In place of calculations or measurements, all entries below give a machine-learned model's estimate of what the named method would yield. Some random noise has been added.

The binding energy (positive if they attract) (between neutral defects) obtained with surrogate DFT-HSE06 for Au on Sc's site next to Te on O's site in cubic Sc2O3 (Ia-3) is 2.31 eV.
The pairing energy for neutral defects (positive means attraction) obtained with surrogate DFT-HSE06 for O-site Te complexed with a Co interstitial in cubic diindium trioxide is about 0.6 eV.
For an Al–O defect pair (Al_i–O_As) in zinc blende boron arsenide, the surrogate DFT-HSE06 E_bind (neutral defects, energy released on pairing) is 3.4 eV.
The predicted binding energy (positive if they attract) (between neutral defects) for the cobalt interstitial adjacent to a carbon atom occupying an oxygen lattice site in hafnium orthosilicate (HfSiO4) (I41/amd), using surrogate DFT-HSE06, is about 5.80 eV.
For a copper–vacancy defect pair ($\mathrm{Cu_{i}}$–$\mathrm{V_{Mg}}$) in magnesium oxide (MgO), we find the surrogate DFT-HSE06 pairing energy (positive if bound) for neutral pair from neutral constituents to be 8.4 eV.
Note on the Hf_Ga–Zrᵢ complex in zinc-blende GaP: pairing energy (positive means attraction) for neutral defects with surrogate DFT-HSE06 is 0.5 eV.
The value we adopt for the surrogate DFT-HSE06 binding energy of the complex for neutral defects (energy cost of separating the pair) of an oxygen vacancy complexed with a substitutional scandium impurity at the aluminum site (V(O)–Sc(Al)) in theta-Al2O3 is -0.17 eV.
Surrogate DFT-HSE06 binding energy (positive if they attract) (between neutral defects) for N on O's site next to interstitial Na in HfSiO4 (I41/amd): 4.30 eV.
The pair binding strength (energy by which the neutral pair lies below its separate neutral constituents) that surrogate DFT-HSE06 assigns to a single Ag adatom next to a single C atom replacing S in monolayer WS$_2$ is about 2.5 eV.
Note on a Ru interstitial adjacent to Bi at the O position in tetragonal GeO$_{2}$: association energy (> 0 is attractive) for neutral defects with surrogate DFT-HSE06 is about 1.4 eV.
